Estimates for ideal, clean interfaces

CsCl-type TmTl(111)/hexagonal K3Bi(0001) stack by surrogate r2SCAN+rVV10 (remark: this method failed a lab check: work of separation) -> work of separation (WoS) 0.75 J m⁻²
cubic V3Si(110)/tetragonal NbTe4(110) stack by surrogate r2SCAN+rVV10 -> work of separation (WoS) 3.55 J m⁻²
cubic LaPd3(111)/β-Mo2N(001) stack by surrogate r2SCAN+rVV10 -> work of separation (WoS) 2.56 J m⁻²
I41/amd TiO2(101) on P63mc InN(10-10) by surrogate r2SCAN+rVV10 -> work of separation (WoS) 1.03 J m⁻²
tetragonal CoPt(001)/orthorhombic InS(010) stack by surrogate r2SCAN+rVV10 (remark: this method failed a lab check: work of separation) -> work of separation (WoS) 2.89 J m⁻²
Al(111) on an YAlO3(100) substrate by surrogate r2SCAN+rVV10 (remark: this method failed a lab check: a work of adhesion's change between two substrates) -> interfacial cleavage energy 1.15 J m⁻²
MAX-phase Ti2AlN(10-10)/β′-TaRu(110) stack by surrogate r2SCAN+rVV10 -> work of separation (WoS) 2.58 J m⁻²
Fd-3m LuIr2(100) on P4/mmm TaRu(110) by surrogate r2SCAN+rVV10 -> work of separation (WoS) 4.93 J m⁻²
hexagonal ZrB2(10-11)/delafossite PtCoO2(0001) stack by surrogate r2SCAN+rVV10 -> work of separation (WoS) 5.69 J m⁻²
TaN(11-20) (P-62m)/chalcopyrite-type CuPN2(101) stack by surrogate r2SCAN+rVV10 (remark: this method failed a lab check: work of separation) -> work of separation (WoS) 1.45 J m⁻²
antiperovskite K3OI(100)/triclinic HfZrO4(001) [baddeleyite (001)] stack by surrogate r2SCAN+rVV10 -> work of separation (WoS) 2.07 J m⁻²
hexagonal BN(0001)/pyrite-type RuTe2(111) stack by surrogate r2SCAN+rVV10 -> work of separation (WoS) 0.33 J m⁻²